Machine-learning estimates, not calculations

At the estimated r²SCAN+rVV10 level, BeAl2O4(100) covered by Ga(010) (remark: this method failed a lab check: a work of adhesion's change between two substrates) shows an ideal work of separation of 1.37 J/m².
At the estimated r²SCAN+rVV10 level, P6/mmm LaCu2(0001) on Fddd TiSi2(001) shows an ideal work of separation of 3.11 J/m².
At the estimated r²SCAN+rVV10 level, hexagonal SrAgP(0001) grown on hexagonal WS2(0001) shows an ideal work of separation of 0.93 J/m².
At the estimated r²SCAN+rVV10 level, tetragonal Ta4N5(100) grown on tetragonal CuInTe2(001) (remark: this method failed a lab check: work of separation) shows an ideal work of separation of 1.66 J/m².
According to estimated r²SCAN+rVV10, P6/mmm BaAg5(11-21) on P4/nmm InBi(102) has an ideal work of separation of 1.08 J/m².
At the estimated r²SCAN+rVV10 level, hexagonal ScB2(11-20) grown on orthorhombic CdP2(100) (remark: this method failed a lab check: work of separation) shows an ideal work of separation of 1.76 J/m².
According to estimated r²SCAN+rVV10, cubic ScPt3(100) grown on hexagonal NiSb(10-10) has an ideal work of separation of 2.43 J/m².
According to estimated r²SCAN+rVV10, orthorhombic Cu2SnTe3(010) grown on tetragonal Th2N2Te(103) (remark: this method failed a lab check: work of separation) has an ideal work of separation of 0.72 J/m².
At the estimated r²SCAN+rVV10 level, cubic TaC(100) grown on monoclinic LuNbO4(110) (remark: this method failed a lab check: work of separation) shows an ideal work of separation of 1.13 J/m².
At the estimated r²SCAN+rVV10 level, cubic HfMo2(100) grown on cubic ZrRh3(100) shows an ideal work of separation of 5.56 J/m².
According to estimated r²SCAN+rVV10, tetragonal TiAl(110) grown on cubic Ba2MgWO6(100) (remark: this method failed a lab check: work of separation) has an ideal work of separation of 2.63 J/m².
According to estimated r²SCAN+rVV10, Pmmn RuB2(110) on Pm-3m YPt3(100) has an ideal work of separation of 4.07 J/m².